compound, symmetry, case, theory, work function [eV]
hexagonal Sr₅Sb₃(10-10) surface, "P6₃/mcm, No. 193", -, ML-r2SCAN+rVV10, 2.9
Po2Re, Cmcm, (010) surface, ML-r²SCAN, 4.2
cubic MgPdPtGa(111) surface, "F-43m, No. 216", -, ML-r²SCAN, 3.9
rhombohedral Sc₂N(0001) surface, "R-3m, No. 166", -, ML-r2SCAN+rVV10, 4.4
orthorhombic Sr₂NiRh(111) surface, "Amm2, No. 38", -, ML-PBEsol, 2.7
tetragonal Zn₂Ni₃Cu(103) surface, "P4/mmm, No. 123", -, ML-r²SCAN, 4.8
triclinic Pd₄Cu₅Si(001) surface, "P-1, No. 2", -, ML-r²SCAN, 4.7
Pd2AgAl, P4/mmm, (100) surface, ML-r²SCAN, 4.3